* film of Ti (0001) on MgAl2O4 (001) (spinel structure): ML-r²SCAN+rVV10 (remark: this method failed a lab check) W_sep 1.5 J m-2
* film of Fe (110) on InTaO4 (010) (wolframite structure): ML-r²SCAN+rVV10 (remark: this method failed a lab check) W_sep 2.0 J m-2
* film of Na (110) on Mg2SiO4 (100) (olivine structure): ML-r²SCAN+rVV10 (remark: this method failed a lab check) W_sep 0.7 J m-2
* Sn(100) on ZrO2(001) (tetragonal zirconia structure): ML-r²SCAN+rVV10 (remark: this method failed a lab check) W_sep 0.5 J m-2
* film of Ba (110) on B-terminated VB2 (0001) (aluminium diboride structure): ML-r²SCAN+rVV10 (remark: this method failed a lab check) W_sep 2.8 J m-2
* Pt3Sn(111) on Ni2B(101) (CuAl2 structure): ML-r²SCAN+rVV10 (remark: this method failed a lab check) W_sep 3.6 J m-2
* film of Os (0001) on Y2O3 (110) (bixbyite structure): ML-r²SCAN+rVV10 (remark: this method failed a lab check) W_sep 1.5 J m-2
* film of Cu (111) on CaMoO4 (001) (scheelite structure): ML-r²SCAN+rVV10 (remark: this method failed a lab check) W_sep 0.6 J m-2
* film of V (110) on B-terminated AlB2 (10−14) (aluminium diboride structure): ML-r²SCAN+rVV10 (remark: this method failed a lab check) W_sep 4.6 J m-2
* film of Al3Sc (111) on TiSi-terminated Ti5Si3 (10−11) (Mn5Si3 structure): ML-r²SCAN+rVV10 (remark: this method failed a lab check) W_sep 2.7 J m-2
* film of CuAu (101) on TaSi2 (0001) (C40 structure): ML-r²SCAN+rVV10 (remark: this method failed a lab check) W_sep 3.0 J m-2
* film of Pt (111) on MgO (001) (rock salt structure): ML-r²SCAN+rVV10 (remark: this method failed a lab check) W_sep 1.0 J m-2
* film of RuAl (110) on Mo2N (100) (anti-anatase structure): ML-r²SCAN+rVV10 (remark: this method failed a lab check) W_sep 3.9 J m-2
* film of W (110) on ZrO2 (001) (baddeleyite structure): ML-r²SCAN+rVV10 (remark: this method failed a lab check) W_sep 2.2 J m-2
* film of V (110) on RuB2 (110) (ruthenium diboride structure): ML-r²SCAN+rVV10 (remark: this method failed a lab check) W_sep 5.4 J m-2
* film of Tl (0001) on InTaO4 (−111) (wolframite structure): ML-r²SCAN+rVV10 (remark: this method failed a lab check) W_sep 0.6 J m-2
* Bi(0001) on RuB2(110) (ruthenium diboride structure): ML-r²SCAN+rVV10 (remark: this method failed a lab check) W_sep 1.1 J m-2
* film of Co (0001) on ZnO (10−10) (wurtzite structure): ML-r²SCAN+rVV10 (remark: this method failed a lab check) W_sep 1.8 J m-2
* film of CuZn (110) on BaO (110) (rock salt structure): ML-r²SCAN+rVV10 (remark: this method failed a lab check) W_sep 1.1 J m-2
* film of Sb (0001) on BN (0001) (layered boron nitride structure): ML-r²SCAN+rVV10 (remark: this method failed a lab check) W_sep 0.3 J m-2
* film of Os (0001) on W2C (101) (ζ-Fe2N structure): ML-r²SCAN+rVV10 (remark: this method failed a lab check) W_sep 4.8 J m-2
* Pt(001) on Ta2C(01−11) (anti-CdI2 structure): ML-r²SCAN+rVV10 (remark: this method failed a lab check) W_sep 5.1 J m-2
* film of AgMg (110) on NaF (110) (rock salt structure): ML-r²SCAN+rVV10 (remark: this method failed a lab check) W_sep 0.7 J m-2
* In(101) on MoSi2(001) (molybdenum disilicide structure): ML-r²SCAN+rVV10 (remark: this method failed a lab check) W_sep 1.7 J m-2